Surrogate-model predictions for real and hypothetical materials.

When a film of KNdTe2(0001) on HfS3(001), fit 2 is calculated with ML-r2SCAN+rVV10 (remark: this method failed a lab check), the work of separation is 0.3 J/m². When a film of HfS2(0001) on SiC(110) (F-43m) is calculated with ML-r2SCAN+rVV10 (remark: this method failed a lab check), the work of separation is 0.4 J/m². When Pm-3m TbZn(100) on I-42d SiO2(001) is calculated with ML-r2SCAN+rVV10 (remark: this method failed a lab check), the work of separation is 2.9 J/m². We ran ML-r2SCAN+rVV10 on a film of La2O2Se(0001) on AgGaSe2(101) (remark: this method failed a lab check) and found that its work of separation is 0.6 J/m². We ran ML-r2SCAN+rVV10 on P3221 SiO2(01-11) on P6/mmm MgB2(10-11) (remark: this method failed a lab check) and found that its work of separation is 2.3 J/m². When a film of CaO2H2(0001) on AlP(110) is calculated with ML-r2SCAN+rVV10 (remark: this method failed a lab check), the work of separation is 0.3 J/m². We ran ML-r2SCAN+rVV10 on Fd-3m ScNi2(100) on P6/mmm NbB2(10-11) (remark: this method failed a lab check) and found that its work of separation is 3.7 J/m². We ran ML-r2SCAN+rVV10 on a film of Pt(110) on Ca4Bi2O(001) (remark: this method failed a lab check) and found that its work of separation is 2.5 J/m². When Pm-3m TbMg(110) on P-6m2 TaN(10-11), fit 4 is calculated with ML-r2SCAN+rVV10 (remark: this method failed a lab check), the work of separation is 3.2 J/m². We ran ML-r2SCAN+rVV10 on a film of Na2S5(011) on TeO3(10-11) (remark: this method failed a lab check) and found that its work of separation is 1.4 J/m². When a film of IrGe(001) on Sm2O2Te(102) is calculated with ML-r2SCAN+rVV10 (remark: this method failed a lab check), the work of separation is 1.2 J/m². When a film of ThO2(111) on bcc W(110) is calculated with ML-r2SCAN+rVV10 (remark: this method failed a lab check), the work of separation is 1.9 J/m².